PaAgSn₃Pb₂S₁₄ (Cmmm)
functional: ML-r2SCAN+rVV10
hole effective mass m_p*: 0.88 m0

CaTiF₅ (C2/c)
functional: ML-r2SCAN+U
hole effective mass m_p*: 24.6 m0

Au2In2Te3S (R3)
functional: ML-HSE06 with spin-orbit coupling where it matters, averaged at 300 K, over all directions
⟨m_h*⟩ (HSE06): 0.62 m0

Tl₂Ni₂GeO₄ (Fmm2)
functional: ML-r2SCAN+rVV10
hole effective mass m_p*: 1.76 m0

Sr₃Ca₃Pb₂Se₈ (Cmcm)
functional: ML-r2SCAN+rVV10
hole effective mass m_p*: 0.57 m0

Fr₄KHo₂TlF₁₂ (P1̄)
functional: ML-r2SCAN
hole effective mass m_p*: 4.0 m0

Li₆USe₆ (Pccn)
functional: ML-r2SCAN
hole effective mass m_p*: 1.58 m0

Sr₃Er₂Cu₂PtO₁₀ (C2/m)
functional: ML-r2SCAN
hole effective mass m_p*: 6.6 m0

Ge₃Sb₃Ir₃S₁₆ (P1̄)
functional: ML-r2SCAN+rVV10
hole effective mass m_p*: 1.56 m0

TbAl₃Cl₁₂ (P6₃/mmc)
functional: ML-r2SCAN+rVV10
hole effective mass m_p*: 9.8 m0

Fr₃CsCe₄Cu₄Se₁₂ (P1)
functional: ML-r2SCAN+rVV10
hole effective mass m_p*: 4.9 m0

Tl₂BiBr₆ (C2/m)
functional: ML-r2SCAN+U+rVV10
hole effective mass m_p*: 2.11 m0

Ca₃HgO₄ (R3̄)
functional: ML-r2SCAN, averaged at 300 K, over all directions
mean hole effective mass m_h*: 2.53 m0

BaSrRh₄O₈ (Pnma)
functional: ML-r2SCAN
hole effective mass m_p*: 6.6 m0

Mg₂CuSiP₇ (I4/mcm)
functional: ML-r2SCAN
hole effective mass m_p*: 0.83 m0

ZnCd₂H₆Cl₆ (P2₁3)
functional: ML-r2SCAN+rVV10
hole effective mass m_p*: 5.9 m0